Neural-network predictions for real and hypothetical materials

Calculations on the (111) surface of Yb2Mg13Mn3N16 [C2/m] with ML-r2SCAN meta-GGA yield a γ_surf of 1.2 J/m^2.
Calculations on Hf8Zr4Ga3Au3C6 [Pmm2] with ML-DFT (PBEsol) yield a K_0 of 166 GPa.
With ML-DD-RSH-CAM, we obtain for In on the Hg site in ZnHg₂Te₂Se [Cmc2₁, no. 36] (remark: further charges may be stable) a (0/-) charge transition level above the VBM of 1.1 eV.
Calculations on HfS₂ monolayer in contact with RhTe₂ with ML-r2SCAN+rVV10 with HSE06 band edges (remark: this method failed a lab check) yield an n-type Schottky barrier height of 0.3 eV.
Calculations on SnAl₃FrSb₂ [P4₂/mmc, no. 131] with ML-HSE06 hybrid DFT yield a predicted band gap E_g of 0.4 eV.
With ML-RPBE, we obtain for the (001) face of AlAu₂MgBa [I4̄m2, no. 119] an E_ads(O) from RPBE of -1.5 eV.
With ML-r2SCAN with HSE06 band edges, we obtain for the Ti₅Ge₃/diamond(001) interface (remark: this method failed a lab check) an n-type Schottky barrier height of 3.8 eV.
With ML-r2SCAN meta-GGA, we obtain for FeBa₃ [Pnma, no. 62] an E_form of 0.2 eV/atom.